ML-r²SCAN+rVV10 predicts that amorphous Al40Ta30Zr30 oxide (remark: a learned potential made the glass) has an elastic modulus of 126 GPa.

ML-r²SCAN+rVV10 gives non-crystalline Ga21Sb15Te47Se17 (at.%) (remark: a learned potential made the glass) an elastic modulus of 23 GPa.

ML-r²SCAN+rVV10 gives non-crystalline Y31Te69 (at.%) (remark: a learned potential made the glass) an elastic modulus of 33 GPa.

ML-r²SCAN+rVV10 gives amorphous Ge29Te43Se28 (remark: a learned potential made the glass) an elastic modulus of 19 GPa.

ML-r²SCAN+rVV10 predicts that a-Ba88B12 (at.%, density 2.313 g/cm³) (remark: a learned potential made the glass) has an elastic modulus of 24 GPa.

ML-r²SCAN+rVV10 predicts that non-crystalline (B2O3)0.333(HfO2)0.551(Al2O3)0.116 (remark: a learned potential made the glass) has an elastic modulus of 99 GPa.

ML-r²SCAN+rVV10 gives amorphous Si18Ga8Te74 (remark: a learned potential made the glass) an elastic modulus of 18 GPa.

ML-r²SCAN+rVV10 gives amorphous Si84C16 at 2.515 g/cm³ (remark: a learned potential made the glass) an elastic modulus of 146 GPa.

ML-r2SCAN meta-GGA predicts that a-Co71Zr16Y13 (at.%) (remark: a learned potential made the glass; the modulus is about 15% above a fully relaxed glass's) has an elastic modulus of 101 GPa.

ML-r²SCAN+rVV10 predicts that amorphous Ni50Hf50 oxide (remark: a learned potential made the glass) has an elastic modulus of 133 GPa.

ML-r2SCAN meta-GGA gives a-Hf60Ti16B24 (at.%) (remark: a learned potential made the glass; the modulus is about 15% above a fully relaxed glass's) an elastic modulus of 122 GPa.

ML-r2SCAN meta-GGA predicts that amorphous Ni67Y20Nb13 (remark: a learned potential made the glass; the modulus is about 15% above a fully relaxed glass's) has an elastic modulus of 90 GPa.

ML-r²SCAN+rVV10 predicts that non-crystalline (Nb2O5)0.512(SiO2)0.45(B2O3)0.039 (remark: a learned potential made the glass) has an elastic modulus of 59 GPa.

ML-r²SCAN+rVV10 predicts that non-crystalline Si0.56Ca0.44O1.295N0.177 (remark: a learned potential made the glass) has an elastic modulus of 82 GPa.

ML-r²SCAN+rVV10 predicts that non-crystalline (SnO2)0.74(ZrO2)0.14(GeO2)0.12 (remark: a learned potential made the glass) has an elastic modulus of 123 GPa.

ML-r²SCAN+rVV10 predicts that non-crystalline (SrO)0.6(Al2O3)0.176(ZrO2)0.224 (remark: a learned potential made the glass) has an elastic modulus of 76 GPa.

ML-r²SCAN+rVV10 predicts that amorphous Al76Si24 oxynitride with 50% N (remark: a learned potential made the glass) has an elastic modulus of 196 GPa.

ML-r²SCAN+rVV10 predicts that non-crystalline (ZrO2)0.6(MgO)0.4 (remark: a learned potential made the glass) has an elastic modulus of 136 GPa.

ML-r2SCAN meta-GGA gives amorphous Fe60P27Mo8O5 (remark: a learned potential made the glass; the modulus is about 15% above a fully relaxed glass's) an elastic modulus of 146 GPa.

ML-r²SCAN+rVV10 gives non-crystalline GeO0.706N0.863 (remark: a learned potential made the glass) an elastic modulus of 103 GPa.

ML-r²SCAN+rVV10 predicts that non-crystalline (Al2O3)0.538(ZrO2)0.319(Y2O3)0.143 (remark: a learned potential made the glass) has an elastic modulus of 138 GPa.

ML-r2SCAN meta-GGA predicts that a-Fe45Al25B30 (at.%) (remark: a learned potential made the glass; the modulus is about 15% above a fully relaxed glass's) has an elastic modulus of 186 GPa.

ML-r²SCAN+rVV10 predicts that non-crystalline Ag11Na9Te80 (at.%) (remark: a learned potential made the glass) has an elastic modulus of 25 GPa.

ML-r²SCAN+rVV10 gives amorphous Sb31La16Se53 (remark: a learned potential made the glass) an elastic modulus of 28 GPa.

ML-r2SCAN meta-GGA predicts that amorphous Fe39Co20B32Ta9 (remark: a learned potential made the glass; the modulus is about 15% above a fully relaxed glass's) has an elastic modulus of 209 GPa.

ML-r²SCAN+rVV10 gives non-crystalline (SiO2)0.659(Al2O3)0.116(B2O3)0.104(TiO2)0.122 (remark: a learned potential made the glass) an elastic modulus of 63 GPa.

ML-r²SCAN+rVV10 predicts that non-crystalline Ti0.9Zr0.1O1.15N0.567 (remark: a learned potential made the glass) has an elastic modulus of 157 GPa.

ML-r²SCAN+rVV10 gives amorphous Si82B10C8 at 2.279 g/cm³ (remark: a learned potential made the glass) an elastic modulus of 123 GPa.

ML-r²SCAN+rVV10 gives amorphous Sb8Se85Te7 (remark: a learned potential made the glass) an elastic modulus of 13 GPa.

ML-r²SCAN+rVV10 gives non-crystalline (HfO2)0.985(Ga2O3)0.015 (remark: a learned potential made the glass) an elastic modulus of 151 GPa.

ML-r²SCAN+rVV10 gives non-crystalline W0.58B0.31Al0.11O1.843N0.351 (remark: a learned potential made the glass) an elastic modulus of 57 GPa.

ML-r²SCAN+rVV10 predicts that non-crystalline Ge26Te4Se70 (at.%) (remark: a learned potential made the glass) has an elastic modulus of 14 GPa.